Machine-learning estimates, not calculations

P2₁3 CoSi(110) on a Pm3̄m YbHg(110) substrate | ML-r2SCAN+rVV10 | work of separation: 2.5 J/m²
Fm3̄m RbH(100) on a P4mm PbTiO₃(210) substrate | ML-r2SCAN+rVV10 | work of separation: 1.15 J/m²